Properties predicted by machine learning for materials that may not exist

[an ML model of the study of adsorption in HSE06 (starting from r2SCAN's structures)] ordered Ga0.75Al0.25P(0 1 0) surface [Pmn2_1]: HSE06 adsorption energy of S = 0.13 eV
[ML-r2SCAN+U] Fe9CuSn2H6O21 [I4/mmm]: elastic shear modulus = 65 GPa
[ML-r2SCAN+rVV10] glassy Ge18.3Al13.8Mg5.2O62.6 (remark: a learned potential made the glass): formation energy relative to the pure elements = -2.38 eV atom⁻¹
[ML-r2SCAN with HSE06 band edges] CaSi on c-BN(001) (remark: this method failed a lab check): electron barrier height = 2.84 eV
[ML-r2SCAN+rVV10] K2Be2BiCl7 [P312]: effective hole mass = 6.4 m₀
[ML-r2SCAN with HSE06 band edges] ZrNi on a H-terminated diamond (111) substrate (remark: this method failed a lab check): electron barrier height = 4.06 eV
[ML-r2SCAN] Ag4CdFeIn2Te8 [P-4]: compression modulus = 43.2 GPa
[an ML model of a learned potential] glassy (Ti0.54Si0.46)O2: density (d) = 3.05 g cm⁻³
[ML-r2SCAN+rVV10] rock-salt MgO (100) on an orthorhombic YCuS2 (100) substrate (remark: this method failed a lab check): work of separation W_sep = 0.44 J/m²
[ML-r2SCAN+rVV10] CdTl2Te3Se [P1] (remark: without LO-TO splitting): highest Γ-point phonon frequency = 181 cm-1
[ML-r2SCAN+rVV10] (CO2)2(SO3) [P2_1], (1 0 -1) slab, from the bulk band edges: ionization potential = 8.80 eV
[ML-HSE06 with spin–orbit coupling] Al0.8125Ga0.1875As/In0.3125Al0.5Ga0.1875As on InP(001) (remark: this method failed a lab check): conduction-band edge of In0.3125Al0.5Ga0.1875As above that of Al0.8125Ga0.1875As = -0.14 eV
[ML-HSE06] K3Na3Sc2Si6 [P4/nmm]: estimated bandgap = 0.05 eV
[an ML model of a learned potential] amorphous Cr49Sb30Y14Sr7 oxide: density (d) = 4.14 g cm⁻³
[an ML model of a dielectric-dependent hybrid with spin–orbit coupling] BaSnO3/KTa0.5Sb0.5O3 on BaSnO3(001) (remark: this method failed a lab check): valence-band edge of BaSnO3 above that of KTa0.5Sb0.5O3 = -0.15 eV
[ML-r2SCAN] Cs3WH7 [Fmm2]: static dielectric constant = 7.5